According to ML-DFT (r2SCAN), C8H7N3O3S (P-1, no. 2) has an incompressibility of 12.3 GPa.
At the ML-DFT (PBEsol) level, La2MgS4 (Fd-3m, no. 227) shows an incompressibility of 57 GPa.